Learned estimates of DFT results for possibly hypothetical materials (not calculations)

formula & symmetry & functional & remark & predicted energy band gap [eV] \\
\hline
HfTiGeO6 & P2/m & ML-r²SCAN+U & - & 2.72 \\
Hf6Sn3Bi6P3Ir4 & Cm & ML-r²SCAN & - & 0.00 \\
Sc2CuZn & P4/mmm & ML-r²SCAN & - & 0.00 \\
Dy$_{6}$CuSc$_{2}$HfSe$_{11}$S$_{3}$ & P2/m & ML-r²SCAN+rVV10 & 4f levels left out & 0.00 \\